Machine-learning estimates, not calculations

ML-estimated HSE06 predicts that Ti on Hf's site next to W on Hf's site in monoclinic HfO2 in P21/c has a complex binding energy (neutral pair from neutral constituents, isolated defects minus complex) of 0.12 eV.
ML-HSE06 predicts that a Be substitutional on Si next to a Li interstitial (Be$_{\mathrm{Si}}$–Li$_{\mathrm{i}}$) in low quartz (SiO$_{2}$) has a complex binding energy (neutral pair from neutral constituents, isolated defects minus complex) of 7.25 eV.